Machine-learning estimates, not calculations

An extra, interstitial oxygen atom beside a copper atom occupying a hafnium site in monoclinic HfO2 (P21/c) was studied in ML-HSE06 (remark: shallow levels aren't counted), where its transition level above valence band (0/-1) equals 1.38 eV.
The Al_Ga-Cl_N complex in wurtzite GaN (P63mc) was studied in estimated HSE06 (remark: shallow levels aren't counted), where its +2/0 level, VBM-referenced equals 2.97 eV.
Be at a site normally held by La adjacent to S on the O sublattice in rhombohedral LaAlO3 was studied in surrogate HSE06 (remark: shallow levels aren't counted), where its location of ε(+3/+1) above the valence band edge equals 1.71 eV.
The nearest-neighbour configuration of a single Si atom replacing S and Se on the S sublattice in bulk 2H-MoS2 was studied in estimated HSE06 (remark: shallow levels aren't counted), where its 0/-1 ionization level above the VBM equals 0.8 eV.
A nearest-neighbor pair of interstitial Mn and As in place of one Si atom in silicon was studied in estimated HSE06 (remark: shallow levels aren't counted), where its ε(+1/0) − E_V equals 0.86 eV.
Within estimated HSE06, As on Si's site next to K on Si's site in 4H-SiC (remark: shallow levels aren't counted) is found to have a -1/-2 level, VBM-referenced of 1.82 eV.
Ba occupying one Si site in the first coordination shell of Al occupying one Si site in beta-Si3N4 was studied in ML-estimated HSE06 (remark: shallow levels aren't counted), where its ε(-2/-3) referenced to the valence band edge equals 3.2 eV.
The As-on-Zn substitution as a nearest neighbour of Y substituting for Zn in wurtzite ZnO was studied in ML-predicted HSE06 (remark: shallow levels aren't counted), where its transition level above valence band (+3/+2) equals 0.87 eV.
O on Si's site next to a vacancy of Ge in SiGe, ordered as zinc blende (the real alloy is random) was studied in ML-predicted HSE06 (remark: shallow levels aren't counted), where its ε(0/-1) − E_V equals 0.6 eV.
The Cr_i-Fe_i pair in monoclinic ZrO2 was studied in estimated HSE06 (remark: shallow levels aren't counted), where its thermodynamic charge transition level (0/-1) from the valence band equals 4.83 eV.
Within ML-predicted HSE06, a chlorine interstitial beside zirconium substituting for lanthanum in hexagonal La2O3 (P-3m1) (remark: shallow levels aren't counted) is found to have a ε(0/-2) above the valence band maximum of 4.89 eV.
Aluminum in place of one yttrium atom paired with substitutional strontium on the yttrium sublattice in cubic Y2O3 was studied in ML-predicted HSE06 (remark: shallow levels aren't counted), where its 0/-1 charge-state transition energy above the VBM equals 1.19 eV.